Tl2PbZrS4 (P63/mmc) was studied in ML-r²SCAN+rVV10, where its hole effective mass m<sub>h</sub>* in the (001) plane equals 0.5 m₀.

H<sub>5</sub>Rb<sub>3</sub>Zn (I4/mcm, No. 140) was studied in ML-r²SCAN, where its hole effective mass m<sub>h</sub>* in the (001) plane equals 1.4 m₀.